| formula | space group | system | functional | remark | result |
|---|---|---|---|---|---|
| tetragonal NaBMo2O8 | #82 | - | ML-r²SCANh | without LO-TO splitting | highest-frequency Γ mode without LO–TO splitting 1070 cm⁻¹ |
| triclinic NiTeS2 | #1 | - | ML-r²SCAN+U | - | hole effective mass m_h* 1.32 m0 |
| monoclinic NaLaScSbO6 | #7 | (010) surface | ML-r²SCAN | - | γ_surf 1.37 J/m2 |
| orthorhombic Y3VPt5Au | #55 | (010) surface | ML-RPBE | - | E_ads(S) from RPBE -1.95 eV |
| trigonal MgGa2O4 (magnesium gallate) | #164 | - | ML-r²SCAN+rVV10 | - | mean κ_lat at 300 K with no phonon–isotope scattering (r2SCAN phonon BTE) 25.6 W m-1 K-1 |
| rhombohedral Al6Ge5 (10-11)/tetragonal IrO2 (100) | - | - | ML-r²SCAN+rVV10 | this method failed a lab check | work of separation 4.05 J/m2 |
| crystalline Nb3Pd on a HfO2 substrate | - | - | ML-r²SCAN | a learned potential made the glass | unrelaxed W_ad 2.98 J/m2 |
| rhombohedral Mo3S3F | #148 | (10-11) surface | an ML model of the study of adsorption in HSE06+D4 (starting from r²SCAN+rVV10's structures) | - | oxygen adsorption energy E_ads at the HSE06-D4 level 0.84 eV |
| trigonal SnAlIO6 | #149 | at 300 kelvin | ML-r²SCAN | - | phonon thermal conductivity of the isotopically pure crystal 12.0 W m-1 K-1 |
| C15H10IClO | P21/c | - | ML-r²SCAN+rVV10 | - | hole effective mass m_h* 6.5 m0 |
| amorphous 18.3In2O3-34.3GeO2-28.4SiO2-18.9ZrO2 (mol%) | - | - | ML-r²SCAN | a learned potential made the glass | static dielectric constant 10.7 |
| amorphous Si54Ta46 oxide | - | - | ML-r²SCAN | a learned potential made the glass | static dielectric constant 8.4 |
| monoclinic Ba8Sn7PbO24 | #13 | temperature: 300 | ML-r²SCAN | - | mean κ_lat at 300 K with no phonon–isotope scattering (r2SCAN phonon BTE) 3.3 W m-1 K-1 |
| monoclinic As2Ti4O11 | #15 | (001) surface, from the bulk band edges | ML-HSE06 | - | valence band maximum below the vacuum level 7.26 eV |
| Fm-3m NaH(100) on R-3m KErS2(0001) | - | - | ML-r²SCAN+rVV10 with HSE06 band edges | 4f levels left out | E_v(film) - E_v(substrate) -1.63 eV |
| rhombohedral NiNbO3 | #161 | - | ML-r²SCAN+U | - | bulk modulus B_0 202 GPa |